Estimates, from a fitted model

# ML-estimated Debye temperature θ_D [K]; ML-estimated melting temperature [kelvins]
V-Hf compound V7Hf3: 225, 1800
Sr-V-Ni compound SrV2Ni: 258, 1200
La-Ag compound LaAg5: 203, 1200
Ti-Co-Rh compound TiCoRh [F-43m, cubic]: 359, 1500
La-Sn-Rh compound LaSn5Rh: 231, 1300
NbHfAsN3: 481, 1900
AsAu2: 166, 900
Dy-Fe-Cr compound Dy2Fe14.3Cr2.7: 364, 1500
Pt0.96Ir0.04: 233, 1900
CuCo4Si12 (copper cobalt silicide): 566, 1400
Tm3ScAg4Ge4 (thulium scandium silver germanide): 313, 1600
Mn-Rh-Bi-Sn compound MnRhBi2.82Sn0.18: 118, 830
YCrGe (yttrium chromium germanide): 328, 1900
KOsO3: 414, 1600
AsPtSi: 370, 1400
Cu6Te10Pb: 178, 850
BaDyCuTe3 (barium dysprosium copper telluride): 180, 1500
BSrNiO4 [I4/mmm, tetragonal]: 435, 1500
CsMg2Se2 (cesium magnesium selenide): 208, 1400
Mn2TiS6 (manganese titanium sulfide) [C2/m, monoclinic]: 327, 1200
Sc-Ir compound ScIr3: 324, 2300
CaAs4Pd6 [P-6m2]: 232, 1300
Fe2PbC (iron lead carbide): 262, 1300
Cu0.2Bi1.94Ga0.06Te2Se: 155, 850
KPtSb (potassium platinum antimonide): 174, 1200
ZnN6 (zinc nitride): 256, 450
CrS1.57Se0.43: 345, 1300
Ga-Bi-Er compound GaBiEr3: 224, 1700
Hf-Ti compound Hf0.03Ti0.97: 388, 1800
Sr-Mn-Bi compound SrMn2Bi2: 185, 1200
Cr1.1858Bi0.0242Te2 (chromium bismuth telluride) [P-3, trigonal]: 197, 1200
LaPtTe2: 185, 1600